Estimates for ideal, clean interfaces

{"formula": "Au(110) covered by Nb2Se3(10-1)", "xc": "ML-predicted r2SCAN+rVV10", "interface separation energy [J/m2]": 1.01}
{"formula": "V3Ge(100) covered by SmRh(110)", "xc": "ML-predicted r2SCAN+rVV10", "interface separation energy [J/m2]": 3.29}